Machine-learning estimates, not calculations

Formula; Functional; Work of separation [J m-2]
Pr(0001) (P6₃/mmc)/IrSi(101) (Pnma) junction; ML-estimated r2SCAN+rVV10; 3.32